# Learned estimates of DFT results for materials that may not exist (not first-principles results)

Crystal & Symmetry & Functional & Result \\
\hline
monoclinic Mg$_2$ZnS$_3$ (magnesium zinc sulfide) & No. 9 & ML-r2SCAN, quasi-harmonic to first order & r2SCAN-calculated average linear thermal expansivity at T = 300 K 5.9 ×10⁻⁶ K⁻¹ \\
trigonal sulfuryl difluoride (SO$_2$F$_2$) & No. 143 & ML-r2SCAN+rVV10, quasi-harmonic to first order & r2SCAN-calculated average linear thermal expansivity at T = 300 K 30.0 ×10⁻⁶ K⁻¹ \\
trigonal barium tetragermanate (BaGe$_4$O$_9$) & No. 150 & ML-DFT-r2SCAN & α$_V$/3 at 300 K 5.4 ×10⁻⁶ K⁻¹ \\
K2PbPuSe4 & P2/m & ML-DFT-r2SCAN & α$_V$/3 at 300 K 19.8 ×10⁻⁶ K⁻¹ \\
trigonal CaAl$_2$Si$_2$ (calcium aluminum silicide) & No. 164 & ML-DFT-r2SCAN & α$_V$/3 at 300 K 10.7 ×10⁻⁶ K⁻¹ \\
monoclinic potassium neodymium tetraphosphate (KNdP$_4$O$_{12}$) & No. 4 & ML-DFT-r2SCAN & α$_V$/3 at 300 K 10.7 ×10⁻⁶ K⁻¹ \\
cubic GeNSc$_3$ & No. 221 & ML-r2SCAN, quasi-harmonic to first order & r2SCAN-calculated average linear thermal expansivity at T = 300 K 10.2 ×10⁻⁶ K⁻¹ \\
cubic Sc$_2$Rh$_6$Ge (scandium rhodium germanide) & No. 225 & ML-r2SCAN, quasi-harmonic to first order & r2SCAN-calculated average linear thermal expansivity at T = 300 K 9.4 ×10⁻⁶ K⁻¹ \\
triclinic As$_2$Co$_2$O$_5$ & No. 2 & ML-r2SCAN, quasi-harmonic to first order & r2SCAN-calculated average linear thermal expansivity at T = 300 K 11.0 ×10⁻⁶ K⁻¹ \\
Hf5Pd6Ag4Si16 & F-43m & ML-r2SCAN, quasi-harmonic to first order & r2SCAN-calculated average linear thermal expansivity at T = 300 K 10.6 ×10⁻⁶ K⁻¹ \\
rhombohedral B$_4$NiO$_{12}$Ti$_2$Zn & No. 148 & ML-r2SCAN, quasi-harmonic to first order & r2SCAN-calculated average linear thermal expansivity at T = 300 K 6.7 ×10⁻⁶ K⁻¹ \\
Ac2CrO6 & I41/acd & ML-DFT-r2SCAN & α$_V$/3 at 300 K 10.6 ×10⁻⁶ K⁻¹ \\